Estimates from a network trained on simulations for real and hypothetical materials (not simulated directly)

Ra3CoO5 (Pmm2) / ML-HSE / ε∞ 4.32
hexagonal La (P6₃/mmc), dilute limit of Mg doping / ML-r²SCAN / heat of solution ΔH_sol from the pure element -0.10 eV
MgRh2O4 (Fd-3m), Rh on Mg's site / ML-HSE (remark: further charges may be stable) / acceptor ionization energy (0/−) 2.70 eV
a-Ga₁₄Ge₂₇Si₁₅S₄₄ / ML-HSE (remark: a learned potential made the glass) / estimated band gap (tail states excluded) 2.08 eV
a-(B₂O₃)₀.₆(ZnO)₀.₄ / ML-r²SCAN+rVV10 (remark: a learned potential made the glass) / modulus of elasticity 51.4 GPa
F-43m AlP(100) on I41/a AgTcO4(001) / ML-r²SCAN+rVV10 with HSE06 band edges / valence band offset Ev(AlP) − Ev(AgTcO₄) 1.72 eV
orthorhombic IrRh₂La (C222) / ML-r²SCAN / estimated band-gap energy 0.00 eV
PrMnO4 (P21) / ML-r²SCAN / mh 5.1 m0
hexagonal Ti (P6₃/mmc), dilute limit of Fe doping / ML-r²SCAN / heat of solution ΔH_sol from the pure element 0.63 eV
tetragonal PbSnO₃ (I4/m), tin vacancy (V_{Sn}) diffusion, ion charge: 3, path: the easiest / ML-HSE06 on a learned potential's paths / diffusion energy barrier 1.57 eV
SmTaO4 (I41/a) / ML-r²SCAN / E_f -3.54 eV/atom
tetragonal ordered Ta₀.₅Nb₀.₅In (P4/mmm) / ML-r²SCAN / plasma frequency 4.65 eV
rhombohedral Cu₂PbCr₃Se₈ (R3̄m) / ML-r²SCAN / E_f -0.60 eV/atom
rhombohedral LiSr₂IrO₆ (R3̄m) / ML-r²SCAN / K0 94 GPa
amorphous Sb74Al11P8In7 oxide / ML-r²SCAN (remark: a learned potential made the glass) / low-frequency dielectric constant 13.4
tetragonal CaCSb₂O₅ (P4/mbm) / ML-r²SCAN / E_f -1.69 eV/atom
ZrGe₂ (001) [Cmcm] with a WC (101̄0) [P6̄m2] overlayer / ML-r²SCAN+rVV10 (remark: this method failed a lab check) / work of separation 2.91 J/m^2
Hf(SO4)2 (Pnma) / ML-r²SCAN+rVV10 / E_f -2.07 eV/atom
Mo2AgB2 (P4/mbm) / ML-r²SCAN / K0 251 GPa
Ni₂Ga₃/β-Ga₂O₃ (001) interface / ML-r²SCAN with HSE06 band edges (remark: this method failed a lab check) / barrier height ΦBn 0.94 eV
orthorhombic Ba₂MgAs₂ (Cmc2₁), platinum incorporated on the arsenic sublattice / ML-HSE (remark: further charges may be stable) / (+/0) charge transition level above the VBM 0.56 eV
triclinic ordered Ba₂AlAsSe₁.₅S₄.₅ (P1̄) / ML-r²SCAN+rVV10 / CBM effective mass 1.27 m0
Ag₂GeO₃ (001) [P2₁2₁2₁]/CaS (100) [Fm3̄m] / ML-r²SCAN+rVV10 with HSE06 band edges / valence band offset Ev(Ag₂GeO₃) − Ev(CaS) -0.03 eV
orthorhombic CdMnO₃ (Pnma) / ML-GW (G0W0@r²SCAN) / estimated band-gap energy 2.04 eV